Neural-network predictions for known or invented materials (not first-principles results):

Sn (I41/amd), isolated Zr solute atom by ML-r²SCAN -> enthalpy of solution from the pure element 0.24 eV
Mn2LaNaO6 (Pmma) by ML-r²SCAN+U -> enthalpy of formation -2.43 eV per atom
Y2MgSi2 (P4/mbm), (201) surface by ML-r²SCAN -> E_surf 1.34 J/m²
N2S3O (P212121), neutral vacant oxygen site (Va(O)), O-rich conditions by ML-r²SCAN+U -> formation energy 1.17 eV
Mg(0001)–C-ended tungsten carbide-type WC(0001) interface by ML-r²SCAN+rVV10 (remark: this method failed a lab check) -> work of interfacial separation per unit area 4.45 J/m²
Dy3La2Ge4 (P21/c) by ML-r²SCAN -> modulus of rigidity 39.1 GPa
Er3S2Se (I4/mmm) by ML-r²SCAN+rVV10 -> ħω_p 6.14 eV
BiOCl(001)/YAlO3(100) heterostructure by ML-r²SCAN+rVV10 with HSE06 band edges -> valence-band edge of BiOCl above that of YAlO3 -0.46 eV
SrLaTaVO6 (Pc) by ML-r²SCAN -> estimated band gap 1.08 eV
a-La2O3-SiO2-Ta2O5 (32.1 mol% La2O3 and 17.2 mol% Ta2O5, balance SiO2) by an ML model of a learned potential -> mass per unit volume 5.53 g cm⁻³
SnMgN (C2/m) by ML-HSE06 -> estimated band gap 0.00 eV
CaAl2 on c-BN(110) by ML-r²SCAN -> interface energy E_int 3.10 J/m²
CuSiPS (Pca21) by ML-r²SCAN -> modulus of rigidity 52 GPa
TiBa2O4 (P4bm) by ML-r²SCAN+rVV10 (remark: without LO-TO splitting) -> highest-frequency Γ mode without LO–TO splitting 700 cm⁻¹
WCaNF5 (P21) by ML-HSE06 -> static dielectric constant ε_0 6.34
Bi2TiS2O3 (Pbca), molybdenum-on-titanium substitution (Mo(Ti)), at the defect's most favorable μ limit by ML-r²SCAN with HSE06 band edges (remark: further charges may be stable) -> formation energy with the Fermi level at midgap 0.27 eV